Surrogate-model predictions

compound, method, interfacial work of separation [J m-2]
film of NbGa3 (112) on ZrN (100), surrogate r2SCAN+rVV10, 2